Surrogate-model predictions

wurtzite AlN, Be_Al-Fe_Al complex / surrogate HSE06 / fixed-charge binding energy (q = 0): 0.29 eV
zinc-blende InP (space group F-43m), Mg on In's site next to interstitial Mn / ML-HSE06 / binding energy when E_F lies at mid-gap: 0.79 eV
θ-Al2O3, substitutional Sb on the Al site as a nearest neighbour of substitutional Ga on the Al site / ML-predicted HSE06 / binding energy (positive if they attract) (between neutral defects): 0.03 eV
diamond cubic Si (space group Fd-3m), complex of substitutional Ag on the Si sublattice and C at a Si site / surrogate HSE06 (remark: shallow levels aren't counted) / transition level above valence band (+1/0): 0.11 eV